These calculated values have been blurred a little, so none is exact.

The valence band discontinuity ΔE_v (positive if higher in Cu₃PSe₄) that approximate r2SCAN+rVV10 with HSE06 band edges assigns to orthorhombic AlGaN₂(010) [wurtzite (10-10)] with an enargite-type Cu₃PSe₄(110) overlayer is about 1.71 eV.
Result for I41/a HfGeO4(001) on P-3m1 Pr2O2Se(0001) (remark: 4f levels left out), approximate r2SCAN+rVV10 with HSE06 band edges level, valence band discontinuity ΔE_v (positive if higher in HfGeO₄): about -3.46 eV.
In the approximate r2SCAN+rVV10 with HSE06 band edges description of I4/mmm BaO2(001) on F-43m AlAs(100), the valence band discontinuity ΔE_v (positive if higher in BaO₂) is about -0.34 eV.
[approximate r2SCAN+rVV10 with HSE06 band edges] The valence band discontinuity ΔE_v (positive if higher in HfS₂) for P-3m1 HfS2(0001) on R-3m CdCN2(11-20) is about -0.82 eV.
The approximate r2SCAN+rVV10 with HSE06 band edges valence band discontinuity ΔE_v (positive if higher in GeTe) for trigonal HfS₂(0001) with a cubic GeTe(111) overlayer is about 1.4 eV.
In approximate r2SCAN+rVV10 with HSE06 band edges, the valence band discontinuity ΔE_v (positive if higher in BaMoO₄) associated with cubic AlP(100) with a tetragonal BaMoO₄(001) overlayer is -4.3 eV.
The approximate r2SCAN+rVV10 with HSE06 band edges number for the valence band discontinuity ΔE_v (positive if higher in ZnS) of orthorhombic TiP₂S₆(100) with a cubic ZnS(100) overlayer is 1.38 eV.
Here the valence band discontinuity ΔE_v (positive if higher in SrMg₂As₂) for hexagonal BaAgP(0001) with a trigonal SrMg₂As₂(0001) overlayer is given by approximate r2SCAN+rVV10 with HSE06 band edges as about -1.07 eV.
If you need the valence band discontinuity ΔE_v (positive if higher in HgF₂) for rhombohedral CaCN₂(011̄2) with a fluorite-type HgF₂(100) overlayer, approximate r2SCAN+rVV10 with HSE06 band edges gives about -2.1 eV.
The approximate r2SCAN+rVV10 with HSE06 band edges result for the valence band discontinuity ΔE_v (positive if higher in PbTe) of trigonal Si₃N₄(101̄0) with a cubic PbTe(110) overlayer is about 1.92 eV.
The valence band discontinuity ΔE_v (positive if higher in PtO₂) that approximate r2SCAN+rVV10 with HSE06 band edges assigns to Pnnm PtO2(110) on P-4m2 InGaSb2(001) [zincblende (100)] is about -0.88 eV.
We report the approximate r2SCAN+rVV10 with HSE06 band edges valence band discontinuity ΔE_v (positive if higher in GeS) for orthorhombic Sc₂S₃(001) with an orthorhombic GeS(001) overlayer as 1.13 eV.
The approximate r2SCAN+rVV10 with HSE06 band edges valence band discontinuity ΔE_v (positive if higher in Ag₃AsS₄) for triclinic HfZrO₄(101) [baddeleyite (-101)] with an orthorhombic Ag₃AsS₄(110) overlayer is 2.1 eV.
With the approximate r2SCAN+rVV10 with HSE06 band edges functional, the valence band discontinuity ΔE_v (positive if higher in HfSiO₄) for I41/amd HfSiO4(101) on Cmcm YBO3(100) works out to -0.2 eV.
Modelling trigonal ZrS₂(0001) with a β-PbF₂(111) overlayer with approximate r2SCAN+rVV10 with HSE06 band edges, one finds that the valence band discontinuity ΔE_v (positive if higher in PbF₂) is -0.21 eV.
For cubic AlP(111)A with a hexagonal LaBr₃(101̄0) overlayer, approximate r2SCAN+rVV10 with HSE06 band edges gives the valence band discontinuity ΔE_v (positive if higher in LaBr₃) as -1.54 eV.
Question: For tetragonal AgLaOS(001) with a tetragonal CdZnTe₂(001) [zincblende (100)] overlayer, what is the valence band discontinuity ΔE_v (positive if higher in CdZnTe₂) in approximate r2SCAN+rVV10 with HSE06 band edges? Answer: 0.15 eV.
Question: For R-3m Sb2Te3(0001) on P63/mmc MoS2(0001), what is the valence band discontinuity ΔE_v (positive if higher in Sb₂Te₃) in approximate r2SCAN+rVV10 with HSE06 band edges? Answer: about 1.04 eV.
